Machine-learning estimates, not calculations

formula, functional, remark, interfacial cleavage energy [J m⁻²]
CoAl (110) on ε-TaN-type TaN (10−11), surrogate r2SCAN+rVV10, "this method has passed no lab check, and failed one on pairs that react", 3.18